Q: What does ML-DFT (r2SCAN) give for CuGa2Zn [P-31m, No. 162]?
A: The predicted bandgap is 0.00 eV.

Task: estimate the ML-DFT (r2SCAN) result for Ca6AlSi2Au3 [R3m, No. 160].
Answer: ΔH_f -0.63 eV per atom